# Surrogate-model predictions (not simulated directly)

Calculations on Immm LiC(101) on Fd-3m La2Zr2O7(110) with ML-r2SCAN+rVV10 with HSE06 band edges yield a valence offset (film less substrate) of 0.36 eV.
Calculations on a tetragonal CuInTe2 (110)/cubic CsF (110) junction, lattice match 4 with ML-r2SCAN+rVV10 with HSE06 band edges yield a valence offset (film less substrate) of 4.05 eV.
Calculations on a cubic ZnSe (100)/monoclinic Ca3WO6 (10-1) junction with ML-r2SCAN+rVV10 with HSE06 band edges yield a valence offset (film less substrate) of 2.45 eV.
With ML-r2SCAN+rVV10 with HSE06 band edges, we obtain for R-3m RbLaS2(0001) on P4/nmm Bi2OS2(001) a valence offset (film less substrate) of 1.19 eV.
Calculations on a cubic BAs (110)/tetragonal Cu2ZnSnS4 (001) junction with ML-r2SCAN+rVV10 with HSE06 band edges yield a valence offset (film less substrate) of 0.22 eV.
With ML-r2SCAN+rVV10 with HSE06 band edges, we obtain for P-4m2 Si3Ge(112) [diamond structure (110)] on I41/amd ZrSiO4(100) a valence offset (film less substrate) of 4.65 eV.
Calculations on a hexagonal CdS (10-10)/trigonal MgBr2 (0001) junction with ML-r2SCAN+rVV10 with HSE06 band edges yield a valence offset (film less substrate) of 1.53 eV.
With ML-r2SCAN+rVV10 with HSE06 band edges, we obtain for an orthorhombic LaYO3 (100)/cubic CrN (100) junction a valence offset (film less substrate) of -2.58 eV.
Calculations on a cubic LiF (100)/cubic TiPtGe (110) junction with ML-r2SCAN+rVV10 with HSE06 band edges yield a valence offset (film less substrate) of -6.23 eV.
With ML-r2SCAN+rVV10 with HSE06 band edges, we obtain for a triclinic Te3SeO8 (001)/cubic BaSnO3 (100) junction a valence offset (film less substrate) of -0.02 eV.
With ML-r2SCAN+rVV10 with HSE06 band edges, we obtain for a cubic GaP (110)/monoclinic ZnSiO3 (110) junction a valence offset (film less substrate) of 2.81 eV.
With ML-r2SCAN+rVV10 with HSE06 band edges, we obtain for Pnma SrV2O6(100) on R-3m BaGeF6(11-20) a valence offset (film less substrate) of 0.31 eV.